compound, space group, system, theory, remark, result
Co (0001)–monolayer WSi2N4 interface, -, -, ML-r²SCAN+rVV10, -, work of separation without relaxation 0.5 J m⁻²
Re (0001) coating on orthorhombic perovskite-type YAlO3 (001), -, -, ML-r²SCAN+rVV10, this method failed a lab check, separation work 1.7 J m⁻²
Pt3La on amorphous ZrO2 with 7 O/nm² between them, -, -, ML-r2SCAN, a learned potential made the glass, ideal work of separation with unrelaxed surfaces 3.3 J m⁻²
film of cubic CoSi (110) on cubic CsH (100), -, -, ML-r²SCAN+rVV10, this method failed a lab check, ideal work of separation (W_sep) 0.7 J m⁻²
Li3Hg4VS8, P-4, (100) surface, ML-r²SCAN+rVV10, -, specific surface energy 0.4 J m⁻²
Co0.61Cr0.07B0.32 amorphous alloy, -, -, ML-r2SCAN, a learned potential made the glass, material density 7.8 g cm⁻³
(112)-oriented La2CoBi4 surface, P-4m2, -, ML-r²SCAN+rVV10, -, specific surface energy 0.9 J m⁻²
"a-C-Si-H (40 at.% Si and 6 at.% H, balance C, ρ = 2.236 g/cm³)", -, -, ML-r²SCAN+rVV10, a learned potential made the glass, formation energy per atom (E_form) 0.4 eV per atom
Ba4Zr6O19, I23, -, ML-r2SCAN, without LO-TO splitting, ω_max(Γ) 903 cm-1
Ti4CoPd, P6/mmm, -, ML-r2SCAN, -, ħω_p 2.9 eV
BaZrO3, Pnma, (010) surface, ML-r2SCAN, -, specific surface energy 1.2 J m⁻²
P4/mmm MnPd(001) on Fd-3m Ge(100), -, -, ML-r²SCAN+rVV10 with HSE06 band edges, this method failed a lab check, n-SBH 0.6 eV
"In0.8125Ga0.1875As0.6875P0.3125/AlSb0.375P0.625 heterojunction, pseudomorphic on In0.3125Ga0.6875P(001)", -, -, ML-HSE06 with spin–orbit coupling, this method failed a lab check, conduction band lineup (AlP0.625Sb0.375 measured from In0.8125Ga0.1875As0.6875P0.3125) 0.3 eV
I41/amd GdVO4(110) on P4/nmm TmOI(001), -, -, ML-r²SCAN+rVV10 with HSE06 band edges, 4f levels left out, valence band lineup (GdVO4 measured from TmOI) -2.2 eV
Pb6(BP4O16)(PO4), P-4, "neutral O monovacancy, under oxygen-rich conditions", ML-r2SCAN, -, formation energy 4.2 eV
AuInSeS, Cc, -, ML-HSE06, -, electronic dielectric constant 6.4
a-Mo0.31Si0.56H0.13 (ρ = 2.254 g/cm³), -, -, ML-r²SCAN+rVV10, a learned potential made the glass, elastic modulus (E) 148 GPa
SrGe on c-BN(001), -, -, ML-r²SCAN with HSE06 band edges, this method failed a lab check, n-SBH 2.8 eV
"CaSn0.5Zr0.5O3/KTaO3 heterojunction, pseudomorphic on PbHf0.75Ti0.25O3(001)", -, -, an ML model of a dielectric-dependent hybrid with spin–orbit coupling, this method failed a lab check, conduction band lineup (KTaO3 measured from CaZr0.5Sn0.5O3) -2.3 eV
LaSc0.75In0.25O3/BaSnO3 on KTaO3(001), -, -, an ML model of a dielectric-dependent hybrid with spin–orbit coupling, this method failed a lab check, conduction band lineup (BaSnO3 measured from LaSc0.75In0.25O3) -3.5 eV
YBiTeO6, P-31c, (11-20) surface, an ML model of the study of adsorption in HSE06+D4 (starting from r²SCAN's structures), -, E_ads of CO (HSE06+D4) -0.7 eV
PdGa5/Si (110) interface, -, -, ML-r2SCAN, -, γ_int 0.6 J m⁻²
(311)-oriented SZO surface, C2/m, -, ML-r2SCAN, -, ionization potential (IP) 5.4 eV
holmium titanate, Fd-3m, -, ML-r2SCAN, -, formation energy from the elements -3.7 eV per atom
Mo (110) coating on SiC (11−20) (4H type), -, -, ML-r²SCAN+rVV10 with HSE06 band edges, -, n-SBH 1.4 eV
Cs2GeSb2S6, P-3m1, -, ML-r²SCAN+rVV10, -, m_h* 0.9 m_e
In0.0625Al0.9375As/AlSb on GaSb(110), -, -, ML-HSE06 with spin–orbit coupling, this method failed a lab check, valence band lineup (In0.0625Al0.9375As measured from AlSb) -0.5 eV
two-layer CdCl2, -, -, ML-r²SCAN+rVV10, this method failed a lab check, work of adhesion (W_ad) 0.18 J m⁻²
Rb2SrNi4Sb3F21, P21/c, (10-1) surface, ML-r²SCAN+U, -, specific surface energy 0.4 J m⁻²
copper cadmium germanium sulfide, Pmn2_1, Al replacing Ge, ML-HSE06, further charges may be stable, E(0/-) - E_VBM 0.1 eV
"Ga0.25Al0.75As/GaAs heterojunction, pseudomorphic on Si0.03125Ge0.96875(110)", -, -, ML-HSE06 with spin–orbit coupling, this method failed a lab check, conduction band lineup (GaAs measured from Al0.75Ga0.25As) -0.2 eV
Rh4Mg5Si, P-1, -, ML-r2SCAN, -, ħω_p 3.7 eV